These notes report only estimates from a machine-learned model of what the named methods would give, not calculations or measurements. Some random noise has been added.

With exchange and correlation described by ML-predicted DFT-r2SCAN, the relaxed work of adhesion for an overlayer of Be(0001) on MoB$_2$(10-14) with O at a coverage of 0.19 ML at the buried interface (remark: not checked against measurements) is 1.7 J/m^2.
For the relaxed work of separation for the Pd(111)/KTaO$_3$(110) boundary decorated with 5.9 atoms of O per square nanometre (remark: this method failed a lab check: a work of adhesion's change between two substrates), the ML-predicted r²SCAN+rVV10 value is about 1.0 J/m^2.
Note that the ML-predicted DFT-r2SCAN relaxed separation energy per unit area for an interface holding 1.1e15 O atoms per square centimetre between Ir(111) and B-terminated VB$_2$(0001) (remark: not checked against measurements) is 0.33 J/m^2.
Within ML-predicted DFT-r2SCAN, the relaxed work of separation (impurity left on the energetically preferred surface) for Ti-terminated Ti$_5$Si$_3$(0001) coated with Sr(001), with 5.6 atoms/nm² of O at the boundary (remark: not checked against measurements) comes to about 1.4 J/m^2.
For a system consisting of WO$_3$(010) coated with Cu(111), with 7.2 atoms/nm² of S at the boundary (remark: this method failed a lab check: a work of adhesion's change between two substrates), the ML-predicted r²SCAN+rVV10 work of separation (relaxed separated slabs minus the joined interface, per unit area, with the impurity on its preferred side) is 0.3 J/m^2.
Estimated interfacial work of separation (both surfaces relaxed, impurity retained by the one that binds it more strongly) for the Mo(110)/Sr-terminated SrHfO$_3$(010) stack with Zr impurities at 1.1e15 cm⁻² between the layers (remark: not checked against measurements) (ML-predicted DFT-r2SCAN): 0.9 J/m^2.
The relaxed interfacial work of separation obtained with ML-predicted r²SCAN+rVV10 for Rh(111) bonded to Pt-terminated PtCoO$_2$(0001) with 8.3 N atoms per square nanometre in between (remark: this method has passed no lab check, and failed one on pairs that react) is 4.06 J/m^2.
Within ML-predicted r²SCAN+rVV10, the relaxed separation work for Ag(001) deposited over F at 2/3 monolayer coverage on polar orthorhombic hafnia-type HfO$_2$(210) (remark: this method failed a lab check: a work of adhesion's change between two substrates) comes to about 1.6 J/m^2.
Density functional theory with ML-predicted DFT-r2SCAN puts the work of separation (relaxed, with the impurity staying on whichever surface gives the lower energy) for a layer of Ce(001) on a substrate of Ta$_2$C(01-11) with a sheet density of 1.1e15 P atoms per cm² sandwiched between them (remark: not checked against measurements) at about 1.9 J/m^2.
ML-predicted DFT-r2SCAN predicts the work of adhesion (energy per area to part the interface into relaxed surfaces, leaving the impurity where the energy is lower) for Zr-terminated ZrB$_2$(0001) coated with Ru(0001), with 3.8e14 H atoms per square centimetre at the boundary (remark: not checked against measurements) to be 3.7 J/m^2.
The interfacial work of separation obtained with ML-predicted r²SCAN+rVV10 for Nb(110) on polar orthorhombic hafnia-type ZrO$_2$(100) with 11.7 atoms of Si per square nanometre trapped beneath the film (remark: this method failed a lab check: a work of adhesion's change between two substrates) is 1.58 J/m^2.
If ML-predicted r²SCAN+rVV10 is used for the TiAl(101)/YF$_3$(010) stack with 9.9 atoms of Mn per square nanometre between the layers (remark: this method failed a lab check: a work of adhesion's change between two substrates), the resulting interfacial work of separation is 0.5 J/m^2.
[ML-predicted r²SCAN+rVV10] The work of separation (relaxed separated slabs minus the joined interface, per unit area, with the impurity on its preferred side) for RuO$_2$(110) coated with Ni(111), with S at a coverage of 1/2 ML at the boundary (remark: this method has passed no lab check, and failed one on pairs that react) is 0.8 J/m^2.
[ML-predicted DFT-r2SCAN] The work of separation (relaxed separated slabs minus the joined interface, per unit area, with the impurity on its preferred side) for an interface holding an amount of Ti equivalent to 1.86 ML between Bi(0001) and NiSi(011) (remark: not checked against measurements) is 1.8 J/m^2.
For the Ca(111)/ScB$_2$(10-11) interface after the addition of 7.2e14 Mg atoms per square centimetre (remark: this method has passed no lab check, and failed one on pairs that react), the relaxed work of separation (impurity left on the energetically preferred surface) at the ML-predicted r²SCAN+rVV10 level of theory is about 1.2 J/m^2.
Turning to Al(111) in contact with TaB(111) across an interface containing 2.5e14 S atoms per square centimetre (remark: this method has passed no lab check, and failed one on pairs that react), the ML-predicted r²SCAN+rVV10 work of separation (relaxed separated slabs minus the joined interface, per unit area, with the impurity on its preferred side) amounts to 2.0 J/m^2.
